phosphorene monolayer/In(101) interface by ML-r²SCAN+rVV10 => unrelaxed work of separation W_sep 0.5 J/m^2
YPt3/Ga2AsSb(110) by ML-r2SCAN meta-GGA => interface energy per unit area 0.1 J/m^2